Machine-learning estimates, not calculations

| Compound | Theory | Remark | Work of separation [J/m²] |
|---|---|---|---|
| Ga(010) on BaO-ended BaSnO3(001) (cubic perovskite structure) | ML-estimated r2SCAN+rVV10 | this method failed a lab check: a work of adhesion's change between two substrates | 0.93 |
| Hf5Te4(110) with a SiTe2(01-11) overlayer | ML-estimated r2SCAN+rVV10 | - | 1.29 |
| Cmcm SnSe(010) on P-3m1 MgI2(0001) | ML-estimated r2SCAN+rVV10 | - | 0.23 |
| Ti3AlC(111) with a Ta3B2(100) overlayer | ML-estimated r2SCAN+rVV10 | - | 5.18 |